- junction between GaAsSb (75% Sb) and ZnS0.25Se0.25Te0.5, strained to InP (001): ML-HSE06+SOC (remark: this method failed a lab check) hole barrier from the first layer into the second 1.07 eV
- AlCdCaKS4 (Pc): ML-r²SCAN (remark: without LO-TO splitting) highest zone-center phonon frequency 457 cm-1
- RhY4Se3 (0 0 1) surface (I4/mmm): ML-r²SCAN surface energy 0.61 J/m2
- La4Zn2S (Cmmm): ML-r²SCAN formation energy -0.83 eV/atom
- rock salt magnesium oxide, migration of the Mg vacancy, ion charge: 2, path: the easiest: ML-HSE06 on a learned potential's paths migration barrier 2.05 eV
- ZrVIr (P4/nmm), V and Zr on each other's sites, charge: 0: ML-r²SCAN energy to exchange two nearby atoms 1.77 eV
- Au4Rb3Cs9I2Cl6 (Cmcm): ML-r2SCAN+rVV10 bulk modulus 14.4 GPa
- a-Si18C53N11H18 (at.%, mass density 2.760 g cm⁻³): ML-r2SCAN+rVV10 (remark: a learned potential made the glass) formation energy 0.11 eV/atom
- PrIrSb (Pnma), (100) surface: ML-r²SCAN work function 2.31 eV
- B8O (P2_1/m), pair of B_O and O_B antisite defects, charge: 0: ML-r²SCAN energy to exchange two nearby atoms 3.29 eV
- Th5AsSe4 (3 1 -2) surface (C2/m): ML-r²SCAN work function 2.59 eV
- Hf2Ti6Zn2SnO19 (Pca21), Ti and Hf on each other's sites, charge: 0: ML-r2SCAN+U energy to exchange two nearby atoms -0.29 eV
- Al(110) contact to SnO monolayer: ML-r2SCAN+rVV10 unrelaxed work of separation 0.63 J/m²
- C2/c BiVO4(010) on Pm-3m SrTiO3(110): ML-r2SCAN+rVV10 with HSE06 band edges valence offset (film less substrate) -0.05 eV
- AlLi3S3 (1 0 -2) surface (P2_1/c), from the bulk band edges: ML-r²SCAN ionization energy 5.78 eV
- junction between SrTiO3 and CaSnO3, strained to KNbO3 (001): an ML model of a dielectric-dependent hybrid+SOC (remark: this method failed a lab check) electron barrier from the first layer into the second 0.37 eV